Machine-learning estimates, not calculations

* ZnGa2Se4 (001) grown on GaP (100): estimated r2SCAN+rVV10 work of interfacial separation 1.59 J/m²
* Ba3In2O6 (001) grown on CaMg2N2 (0001): estimated r2SCAN+rVV10 work of interfacial separation 1.01 J/m²
* P6/mmm NbAu2(10-10) on Fm-3m Ca(100): estimated r2SCAN+rVV10 work of interfacial separation 2.88 J/m²
* YZn (111) grown on PtIn2 (111): estimated r2SCAN+rVV10 work of interfacial separation 2.3 J/m²
* cubic GeTe (100) grown on BaHCl (001): estimated r2SCAN+rVV10 work of interfacial separation 0.42 J/m²
* HoRh (100) grown on ZrIr3 (110): estimated r2SCAN+rVV10 work of interfacial separation 4.91 J/m²
* P-3m1 Ag2F(10-10) on Pbca PdSe2(001): estimated r2SCAN+rVV10 (remark: this method failed a lab check: work of separation) work of interfacial separation 0.89 J/m²
* Cr2AlC (0001) grown on V (111): estimated r2SCAN+rVV10 work of interfacial separation 5.11 J/m²
* Cu (111) grown on RbBr (110): estimated r2SCAN+rVV10 (remark: this method failed a lab check: work of separation) work of interfacial separation 0.4 J/m²
* Ti2AlC (0001) grown on BaPbO3 (110): estimated r2SCAN+rVV10 (remark: this method failed a lab check: work of separation) work of interfacial separation 4.74 J/m²
* I4/mmm TaNi2(001) on R-3m NaRhO2(10-14): estimated r2SCAN+rVV10 (remark: this method failed a lab check: work of separation) work of interfacial separation 3.35 J/m²
* NaF (001)/Re (0001) interface: estimated r2SCAN+rVV10 (remark: this method failed a lab check: a work of adhesion's change between two substrates) work of separation (WoS) 0.41 J/m²